Estimated by a model fitted to DFT

PdCu₃(100) grown on BaMoO₃(100) was studied in ML-estimated r2SCAN+rVV10, where its work of separation equals 1.9 J/m².

Pnma ZrPtGe(001) on P4/nmm CaHCl(001) was studied in ML-estimated r2SCAN+rVV10 (remark: this method failed a lab check: work of separation), where its work of separation equals 0.5 J/m².

Pnma NdGaO3(001) on Pnma LaGaO3(100) was studied in ML-estimated r2SCAN+rVV10, where its work of separation equals 3.2 J/m².

Within ML-estimated r2SCAN+rVV10, Al(100) grown on TaS₂(0001) is found to have a work of separation of 1.3 J/m².

CuS(0001) grown on SrSn(010) was studied in ML-estimated r2SCAN+rVV10, where its work of separation equals 1.6 J/m².

Within ML-estimated r2SCAN+rVV10, Pt(100) grown on CoGa(111) is found to have a work of separation of 4.4 J/m².

Within ML-estimated r2SCAN+rVV10, Pt₂Si₃(10-10) grown on TiAl(110) is found to have a work of separation of 2.9 J/m².

Within ML-estimated r2SCAN+rVV10, CoPt(001) grown on BiF₃(010) (remark: this method failed a lab check: work of separation) is found to have a work of separation of 1 J/m².

the Pt(001)/HfN(110) interface was studied in ML-estimated r2SCAN+rVV10 (remark: this method has passed no lab check, and failed one on pairs that react), where its work of separation equals 4.6 J/m².

Within ML-estimated r2SCAN+rVV10, Mg₂Ge(110) grown on AlP(110) is found to have a work of separation of 1.1 J/m².

the Cd(0001)/Ti-terminated Ti₂SnC(0001) interface was studied in ML-estimated r2SCAN+rVV10 (remark: this method has passed no lab check, and failed one on pairs that react), where its work of separation equals 2.8 J/m².

Pd₃Sn(110) grown on ThGe(100) was studied in ML-estimated r2SCAN+rVV10, where its work of separation equals 2.9 J/m².

Within ML-estimated r2SCAN+rVV10, P42/mnm GeO2(100) on I4/mcm SrS2(112) is found to have a work of separation of 0.8 J/m².

Ta(100) grown on PtSn₂(110) was studied in ML-estimated r2SCAN+rVV10, where its work of separation equals 3 J/m².

Os(0001) grown on InF₃(0001) was studied in ML-estimated r2SCAN+rVV10 (remark: this method failed a lab check: work of separation), where its work of separation equals 1.2 J/m².

I41/amd YSi2(001) on Fm-3m NdS(100) was studied in ML-estimated r2SCAN+rVV10, where its work of separation equals 1.4 J/m².

Within ML-estimated r2SCAN+rVV10, HoHg(100) grown on TiN(100) is found to have a work of separation of 2.2 J/m².

Within ML-estimated r2SCAN+rVV10, ScAl₃(110) grown on Cu(110) is found to have a work of separation of 3.1 J/m².

Within ML-estimated r2SCAN+rVV10, Cu₂O(111) grown on SnS(100) is found to have a work of separation of 0.9 J/m².

Pm-3n V3Si(110) on Amm2 KNbO3(010) was studied in ML-estimated r2SCAN+rVV10 (remark: this method failed a lab check: work of separation), where its work of separation equals 2.3 J/m².

Within ML-estimated r2SCAN+rVV10, NiS(11-20) grown on YB₁₂(100) is found to have a work of separation of 2.2 J/m².

V₂Se₉(110) grown on SrO(100) was studied in ML-estimated r2SCAN+rVV10, where its work of separation equals 0.5 J/m².

Within ML-estimated r2SCAN+rVV10, Sr₃Sn₂O₇(100) grown on Ba₂ZnO₃(001) is found to have a work of separation of 0.8 J/m².

P4/mmm NbRu(101) on Fm-3m ZrN(100) was studied in ML-estimated r2SCAN+rVV10, where its work of separation equals 2.9 J/m².

NbRu(110) grown on RuAl(110) was studied in ML-estimated r2SCAN+rVV10, where its work of separation equals 5.4 J/m².

TiO(20-1) grown on Ba₂PdF₆(100) was studied in ML-estimated r2SCAN+rVV10 (remark: this method failed a lab check: work of separation), where its work of separation equals 1.6 J/m².

Within ML-estimated r2SCAN+rVV10, ZrGe₂(021) grown on Co₂Si(101) is found to have a work of separation of 3.4 J/m².

Fd-3m Pd13Te3(111) on P6222 TaGe2(0001) was studied in ML-estimated r2SCAN+rVV10, where its work of separation equals 3.4 J/m².

Within ML-estimated r2SCAN+rVV10, SrPd₂(111) grown on LaMg(100) is found to have a work of separation of 1.9 J/m².

V₃Si(100) grown on Mg(0001) was studied in ML-estimated r2SCAN+rVV10, where its work of separation equals 2.2 J/m².

Within ML-estimated r2SCAN+rVV10, P63/mmc Cd(10-10) on Pnna SnWO4(010) (remark: this method failed a lab check: work of separation) is found to have a work of separation of 0.5 J/m².

Within ML-estimated r2SCAN+rVV10, TiSi₂(001) [Fddd] grown on NaH(100) (remark: this method failed a lab check: work of separation) is found to have a work of separation of 0.8 J/m².